Machine-learning estimates for known or invented materials (not first-principles results):

| compound | symmetry | theory | result |
|---|---|---|---|
| MnAgMoOs2O12(110) | Cm | ML-r²SCAN+U | work function 6.7 eV |
| rhodium ditelluride contact to single-layer gallium selenide | - | ML-r²SCAN+rVV10 | ideal work of separation (unrelaxed) 0.3 J m⁻² |